Machine-learning estimates for known or invented materials (not simulated directly)

Within ML-r²SCAN+rVV10, orthorhombic Er₆Co₉Cu₃Ni₃Ru₂ (Cmmm, #65) is found to have an incompressibility of 140 GPa.
Cu(111)/V₂O₅(001) (shcherbinaite structure) was studied in ML-r²SCAN+rVV10 (remark: this method failed a lab check), where its W_sep equals 1.0 J m-2.
Within ML-r²SCAN, a-SiO₂/a-HfO₂ (oxide layer: 75% Ho + 25% Zr) (remark: a learned potential made the glass; this method failed a lab check; the HfO2 is largely crystalline) is found to have a Vth shift of -0.28 V.
Within ML-r²SCAN+rVV10, amorphous Si₀.₇₃Li₀.₂B₀.₀₇O₁.₆₆ (remark: a learned potential made the glass) is found to have an energy of formation ΔEf of -2.9 eV atom⁻¹.
Within ML-r²SCAN, amorphous Co₀.₆₈Zr₀.₁₁Nb₀.₁N₀.₁₁ (remark: a learned potential made the glass) is found to have an energy of formation ΔEf of -0.1 eV atom⁻¹.
single-layer WSi₂N₄ contacted by Ga(010) was studied in ML-r²SCAN+rVV10 with HSE06 band edges (remark: this method failed a lab check), where its Schottky barrier to the conduction band equals 1.4 eV.
Within an ML model of a dielectric-dependent hybrid with spin–orbit coupling, the interface of β-Al₀.₇₅In₀.₂₅GaO₃ with β-Al₀.₅In₀.₅GaO₃ on β-Ga₂O₃(010) (remark: this method failed a lab check) is found to have a conduction band discontinuity ΔEc (positive if higher in β-Al₀.₅In₀.₅GaO₃) of -0.6 eV.
amorphous zirconium hafnium oxynitride (Hf/(Zr+Hf) = 0.42, N/(N+O) = 0.1) was studied in ML-r²SCAN+rVV10 (remark: a learned potential made the glass), where its density equals 7.3 g/cm³.
Within ML-r²SCAN, orthorhombic Y₅Cu₂Al₂ (Cmce, #64) is found to have a plasma frequency ωp of 2.2 eV.
orthorhombic Sc₃CuO₂S₃ (101) (Pnma, #62) (from the bulk band edges) was studied in ML-r²SCAN, where its VBM depth below vacuum equals 5.1 eV.
Within ML-GGA-PBEsol, rhombohedral NbAl₃C₃ (R3m, #160) is found to have a shear modulus of 102 GPa.
Mg migration by the vacancy mechanism in MgIn4As4Se (R3m) (charge: 2, path: the easiest) was studied in ML-r²SCAN on a learned potential's paths, where its activation energy for migration equals 1.6 eV.
Within ML-r²SCAN, orthorhombic GaSbO₄ (Cmmm, #65) (temperature: 300) is found to have an isotope-pure κph at room temperature, averaged over directions (BTE, r2SCAN) of 35 W/(m K).
Cu(001)/LaScO₃(001) (orthorhombic perovskite structure) was studied in ML-r²SCAN+rVV10 (remark: this method failed a lab check), where its W_sep equals 1.3 J m-2.
the interface of In₀.₃₁₂₅Al₀.₆₈₇₅P with Al₀.₆₈₇₅Ga₀.₃₁₂₅As on AlP₀.₅₆₂₅Sb₀.₄₃₇₅(001) was studied in ML-HSE06 with spin–orbit coupling (remark: this method failed a lab check), where its conduction band discontinuity ΔEc (positive if higher in Al₀.₆₈₇₅Ga₀.₃₁₂₅As) equals 0.3 eV.
PdCoO₂(011̄2) (R3̄m) on top of SrTiO₃(110) (Pm3̄m) was studied in ML-r²SCAN+rVV10 (remark: this method failed a lab check), where its W_sep equals 1.1 J m-2.
monoclinic CsGaSi₃P₄ (P2₁/m, #11) was studied in ML-r²SCAN+rVV10 (remark: without LO-TO splitting), where its highest-frequency Γ mode without LO–TO splitting equals 511 cm^-1.
a crystalline Ta₃ScN₄/a-HfO₂ gate stack, interfacial oxygen 7 nm⁻² was studied in ML-r²SCAN (remark: a learned potential made the glass; this method failed a lab check), where its effective work function equals 4.6 eV.
Within ML-r²SCAN, Li in Al at 400 K is found to have a GB segregation free energy of -0.2 eV.
Within ML-r²SCAN, the (101) surface of Sc4Rh3Cu (P4/mmm) is found to have a surface energy of 1.8 J m-2.
Within ML-r²SCAN+U, triclinic La₃Ga₄BiO₁₂ (P1̄, #2) (T = 300 K) is found to have a phonon thermal conductivity of the isotopically pure crystal of 3.1 W/(m K).
Within ML-GGA-PBEsol, monoclinic Hf₄N₃ (113̄) (C2/m, #12) is found to have an electron work function of 3.0 eV.
Hf₂Ga on a ZnO(0001) substrate was studied in ML-r²SCAN, where its interface energy per unit area equals -5.5 J m-2.
the interface of In₀.₅Al₀.₅As with Al₀.₂₅Ga₀.₇₅Sb on AlP₀.₇₅Sb₀.₂₅(001) was studied in ML-HSE06 with spin–orbit coupling (remark: this method failed a lab check), where its conduction band discontinuity ΔEc (positive if higher in Al₀.₂₅Ga₀.₇₅Sb) equals 0.0 eV.